Surrogate-model predictions for real and hypothetical materials (not first-principles results).

When MoBe3N3 (Cmcm) is calculated with ML-r2SCAN meta-GGA (remark: without LO-TO splitting), the ω_max(Γ) is 965 1/cm. When TiGeO4 (I41/a) is calculated with ML-r2SCAN meta-GGA, the electronic part of the relative permittivity (εel) is 5.5. When a film of TaB2(10-11) on Sr3As4(010) is calculated with ML-r2SCAN+rVV10 (remark: this method failed a lab check), the interface separation energy is 1.2 J m-2. When Ga4Bi2Se9 (P2_1/m) is calculated with ML-HSE06+D3, the formation energy from the elements is -0.6 eV atom⁻¹. When amorphous Si91Co9 oxide is calculated with ML-r2SCAN+rVV10 (remark: a learned potential made the glass), the density (d) is 2.4 g/cm^3. When a (112)-oriented In6Pd4Ca surface (P4_2/mmc) is calculated with ML-DFT (PBEsol), the work function is 4.1 eV. We ran ML-r2SCAN meta-GGA on the (001) surface of TiMo2Mn2Ru4Zn2Sn (I4/mmm) and found that its work function is 4.0 eV. When Ni8MgRh3 (I-4) is calculated with ML-r2SCAN meta-GGA, the shear modulus μ is 87 GPa. When Re3AsCl12O5 (I4) is calculated with ML-r2SCAN meta-GGA, the CBM effective mass is 16 m0. We ran ML-r2SCAN meta-GGA on a (001)-oriented AgTl3F6 surface (C2/m) (from the bulk band edges) and found that its ionisation energy is 6.0 eV. We ran ML-r2SCAN meta-GGA on a (201)-oriented Ge5OSe4 surface (C2) and found that its E_surf is 0.2 J m-2. We ran an ML model of the study of adsorption in HSE06+D4 (starting from r2SCAN's structures) on a (110)-oriented Tc4AlRu surface (F-43m) and found that its adsorption energy of hydrogen from HSE06 with the D4 dispersion correction is -1.0 eV.